Surrogate-model predictions

Within ML-predicted r²SCAN+rVV10, Zr(0001)/MnP-structured PdSi(111) (remark: this method has passed no lab check, and failed one on pairs that react) is found to have a reversible work per unit area to separate the interface into two free surfaces of 3.9 J/m^2.
Within ML-predicted r²SCAN+rVV10, the Bi4Se3(0001)/Pt3Ge2(001) interface is found to have a work per unit area to separate the interface into two free surfaces of 0.86 J/m^2.
Within ML-predicted r²SCAN+rVV10, the Ag(100)/LaTe(100) interface is found to have a work per unit area to separate the interface into two free surfaces of 1.19 J/m^2.
Within ML-predicted r²SCAN+rVV10, Fm-3m Ir(100) on Fd-3m YRh2(111) is found to have a work per unit area to separate the interface into two free surfaces of 4.9 J/m^2.
the ScSe(100)/Tl2PtCl6(110) interface was studied in ML-predicted r²SCAN+rVV10 (remark: this method failed a lab check: work of separation), where its work per unit area to separate the interface into two free surfaces equals 1.13 J/m^2.
the Cu(111)/Ba2Nb5O9(001) interface was studied in ML-predicted r²SCAN+rVV10, where its work per unit area to separate the interface into two free surfaces equals 1.35 J/m^2.
Within ML-predicted r²SCAN+rVV10, the WC(10-10)/K2SiF6(111) interface (remark: this method failed a lab check: work of separation) is found to have a work per unit area to separate the interface into two free surfaces of 0.32 J/m^2.
the Ir3Si(001)/Re(0001) interface was studied in ML-predicted r²SCAN+rVV10, where its work per unit area to separate the interface into two free surfaces equals 5.81 J/m^2.
the SrMg2N2(0001)/CdBr2(0001) [4H polytype] interface was studied in ML-predicted r²SCAN+rVV10, where its work per unit area to separate the interface into two free surfaces equals 0.31 J/m^2.
P63/mmc Ti3Al(0001) on P6/mmm BaAg5(0001) was studied in ML-predicted r²SCAN+rVV10, where its work per unit area to separate the interface into two free surfaces equals 2.86 J/m^2.
the ZrAl3(001)/ThP(100) interface was studied in ML-predicted r²SCAN+rVV10, where its work per unit area to separate the interface into two free surfaces equals 2.28 J/m^2.
the PdHg(101)/AgCu2PS4(010) interface was studied in ML-predicted r²SCAN+rVV10 (remark: this method failed a lab check: work of separation), where its work per unit area to separate the interface into two free surfaces equals 0.84 J/m^2.
Within ML-predicted r²SCAN+rVV10, Na(110)/Ti-terminated orthorhombic perovskite-structured CaTiO3(010) (remark: this method failed a lab check: a work of adhesion's change between two substrates) is found to have a reversible work per unit area to separate the interface into two free surfaces of 1.16 J/m^2.
the Ru(10-10)/CuAu(110) interface was studied in ML-predicted r²SCAN+rVV10, where its work per unit area to separate the interface into two free surfaces equals 3.9 J/m^2.
Sr(111)/VSi-terminated A15-structured V3Si(001) was studied in ML-predicted r²SCAN+rVV10 (remark: this method has passed no lab check, and failed one on pairs that react), where its reversible work per unit area to separate the interface into two free surfaces equals 1.92 J/m^2.
the MgAu(100)/LaNbO4(110) interface was studied in ML-predicted r²SCAN+rVV10 (remark: this method failed a lab check: work of separation), where its work per unit area to separate the interface into two free surfaces equals 0.97 J/m^2.